Output of a DFT surrogate (not first-principles results):

At the ML-r²SCAN level, In3Ga9Ni15Pd2 (space group R-3, No. 148) shows an electron-phonon resistivity at 300 K of 18.5 μΩ·cm.
At the ML-r2SCAN+rVV10 with HSE06 band edges level, I4/mcm W5Si3(100) on P2/c InNbO4(11-1), fit 2 (remark: this method failed a lab check) shows a Schottky barrier to the conduction band of 0.94 eV.
At the ML-HSE level, a selenium antisite on the potassium site (SeK) in K3SbSe4 (space group R3c, No. 161) (remark: further charges may be stable) shows a charge-state transition level (0/-) referenced to the VBM of 1.23 eV.
According to ML-r2SCAN+rVV10, Be3N2 (space group Pn-3m) has an E_f of -1.02 eV atom⁻¹.
According to ML-r2SCAN+rVV10, Pt(001) on HfC(001) (rock salt structure) (remark: this method failed a lab check) has a work of separation of 3.70 J/m2.
According to ML-r²SCAN, HgIn2GeAs4 (space group I-42m, No. 121) has a ħω_p of 0.75 eV.
At the ML-r²SCAN level, Sb2SiSe7 (space group P1, No. 1) shows a clamped-ion dielectric permittivity ε(∞) of 7.91.
At the ML-HSE level, a europium atom occupying a zinc lattice site (EuZn) in ordered ZnSe0.875S0.125 (space group F-43m, No. 216) (remark: further charges may be stable) shows a charge-state transition level (+/0) referenced to the VBM of 0.56 eV.
At the ML-r²SCAN level, Fr4SnRuO6 (space group C2, No. 5) shows a predicted VBM–CBM gap of 0.51 eV.
According to ML-r²SCAN, amorphous silver-germanium-tellurium-sulfur (32 at.% Ag, 14 at.% Ge, 45 at.% Te and 9 at.% S) (remark: a learned potential made the glass) has a total dielectric constant (electronic + ionic) of 26.2.
According to ML-r²SCAN, Cu16InAl15Se16S16 (space group C2/c, No. 15) (remark: without LO-TO splitting) has a highest Γ-point phonon frequency of 452 cm^-1.
According to ML-r2SCAN+rVV10, wurtzite-stannite Cu2HgSiS4(110) covered by h-YInO3(10-10) (remark: this method failed a lab check) has a work of separation of 0.80 J/m2.
According to ML-r²SCAN, an amorphous SiO2/HfO2 stack with an oxide layer whose cations are 75% titanium and 25% polonium (remark: a learned potential made the glass; this method failed a lab check; the HfO2 is largely crystalline) has a Vth shift of -0.568 V.
According to ML-r2SCAN+rVV10 with HSE06 band edges, single-layer WS2 supported on CoSi2(110) (remark: this method failed a lab check) has a Schottky barrier to the conduction band of 0.79 eV.
At the ML-r²SCAN level, Cr3Ga on SiGe(001) shows an energy per unit interface area of 1.39 J/m2.
According to ML-r²SCAN, amorphous cobalt-zirconium-magnesium-phosphorus (54 at.% Co, 26 at.% Zr, 14 at.% Mg and 6 at.% P) (remark: a learned potential made the glass) has a density of 6.75 g/cm³.
According to ML-r2SCANh, YAgSnSe3 (space group Cmcm, No. 63) (remark: without LO-TO splitting) has a highest Γ-point phonon frequency of 196 cm^-1.
At the ML-r2SCAN, quasi-harmonic to first order level, WTa2C2 (space group C2/c, No. 15) shows a r2SCAN-calculated average linear thermal expansivity at T = 300 K of 4.7 ×10⁻⁶ K⁻¹.
At the ML-r²SCAN level, RhPtZn (space group Fm-3m, No. 225) shows a bulk modulus B0 of 220 GPa.
According to ML-r²SCAN, Y6AsRh3S2 (space group C2/m, No. 12) has a rigidity modulus of 38.6 GPa.
According to ML-r2SCAN+U, Ni(IO3)2 (space group Pnnm, No. 58) (at a temperature of 300 K) has an isotopically pure lattice thermal conductivity of 3.07 W m-1 K-1.
At the ML-B3LYP level, GaCo3B4O12 (space group P1, No. 1) shows a predicted VBM–CBM gap of 3.23 eV.
At the ML-r2SCAN with HSE06 band edges level, V3Pd/AlSb(110) (remark: this method failed a lab check) shows a Schottky barrier to the conduction band of 0.87 eV.
At the ML-HSE06+SOC level, In0.0625Al0.9375As0.5P0.5/GaAs on InP(001) (remark: this method failed a lab check) shows a CBO (GaAs − In0.0625Al0.9375As0.5P0.5) of -0.20 eV.
According to ML-r²SCAN, CaCd2TeO6 (space group P-3) has a rigidity modulus of 45.4 GPa.
According to ML-HSE, Y8RuFe4Sc2GaO24 (space group I41, No. 80) has a predicted VBM–CBM gap of 2.20 eV.
At the ML-r²SCAN level, RhNiGa4 (space group I-4m2, No. 119) shows a predicted VBM–CBM gap of 0.00 eV.
At the ML model of a dielectric-dependent hybrid+SOC level, the SrTiO3/NaTaxSb1−xO3 (x = 0.25) interface on a (001) Ba0.5Ca0.5HfO3 substrate (remark: this method failed a lab check) shows a VBO (SrTiO3 − NaTa0.25Sb0.75O3) of 0.75 eV.
At the ML-HSE level, Sc2Au3P4 (space group C2/m, No. 12) shows a predicted VBM–CBM gap of 0.00 eV.
At the ML-r²SCAN level, Sc2ZrRu3Ge3 (space group Amm2, No. 38) shows a rigidity modulus of 93 GPa.
According to ML-r2SCAN with HSE06 band edges, Rh2Si/ZnO(10-10) (remark: this method failed a lab check) has a Schottky barrier to the conduction band of -0.06 eV.
At the ML-r²SCAN level, the Hf3IrCu2(01-14) surface (space group P-3m1, No. 164) shows an E_surf of 1.85 J/m2.